Learned estimates of DFT results for known or invented materials (not calculations):

With ML-r2SCAN+rVV10, we obtain for K2O2 [P-62m] a cell volume per atom of 18 Å³/atom.
With ML-r2SCAN, we obtain for Sc2MnH2 [I4/mmm] a cell volume per atom of 13 Å³/atom.
Calculations on VNbSr4Ba4O4 [R-3m] with ML-rev-vdW-DF2 yield a cell volume per atom of 30 Å³/atom.
With ML-r2SCAN, we obtain for Pd15Ir5Zn8Al4 [Pbam] a cell volume per atom of 14 Å³/atom.
With ML-r2SCAN+U, we obtain for Ta2Ge3Bi3Te8S8 [P-1] a cell volume per atom of 29 Å³/atom.
Calculations on Al3Mg4S8 [C2/m] with ML-r2SCAN yield a cell volume per atom of 18 Å³/atom.
With ML-r2SCAN, we obtain for AlNb4Ta [C2/m] a cell volume per atom of 18 Å³/atom.
With ML-r2SCAN+U+rVV10, we obtain for MnMgPu2H6I6 [P-31m] a cell volume per atom of 23 Å³/atom.